InIr2O6 [Cmmm] was studied in ML-r2SCAN, where its predicted electronic band gap equals 0.0 eV.

Within ML-r2SCAN+rVV10, SrS (100) deposited on CsGeI₃ (11-20), coincidence cell 2 (remark: this method failed a lab check) is found to have a work of separation of 0.2 J/m^2.

Within ML-HSE06 on a learned potential's paths, diffusion of interstitial sulfur in orthorhombic scandium tin sulfide Sc₂SnS₄ [Pnma] (path: the easiest) is found to have a migration energy ΔE_m of 0.7 eV.

The (001) surface of PdRuMoO6 [P1] was studied in ML-r2SCAN, where its surface energy equals 0.7 J/m^2.